crystal	space group	method	predicted E_g [eV]
NiSe4O4·6H2O	P21/c	ML-HSE	4.43